* RuNbPdAl in P4mm: ML-r²SCAN permittivity at 633 nm (ε2) 23.3
* Gd2O2BrCl in P4mm: ML-r2SCAN+rVV10 shifted to the HSE06 gap refractive index at 589 nm 2.05
* Sb2PAuN2O9 in P4/mmm, at 300 K: ML-r²SCAN isochoric heat capacity 1.81 MJ/(m³ K)
* Y2HfRu3 in I-4: ML-r²SCAN reflectance (633 nm) 52.6 %
* Mn2SbP in P21/c: ML-r²SCAN states at the Fermi level 0.435 per eV per atom
* RbCaMnO4 in Pnma: ML-r2SCAN+U hydrostatic bulk modulus 59 GPa
* MnAl2Sb2 in C2/m: ML-r²SCAN elastic constant (C66) 27.2 GPa
* Ca2LaSbO6 in R3: ML-r²SCAN longitudinal sound speed 6.17 km/s
* ZnTcO3 in Pca21: ML-r²SCAN electron polaron binding 137 meV
* MoGe in Cmcm: ML-r²SCAN resistivity times mean free path 18.3 ×10⁻¹⁶ Ω m²
* Sc2H2ICl3 in P3m1: ML-r2SCAN+rVV10 volume 19.2 Å³ per atom
* Mn2PoF4 in C2/c, calculated at 300 K: ML-r2SCAN+U median free path (heat carriers) 12.8 nm
* Ca2HfO4 in Pbam: ML-HSEsol volume 12.9 Å³ per atom
* FeCoGe2 in R-3m: ML-r²SCAN net moment 0.000 μB per atom
* Ta3Nb2Al in Cmmm: ML-r²SCAN plasmonic quality −ε1/ε2 at 633 nm 0.24
* amorphous Zr76Si24 oxynitride with 50% N: ML-r2SCAN+rVV10 (remark: a learned potential made the glass) mean coordination of the cations 5.56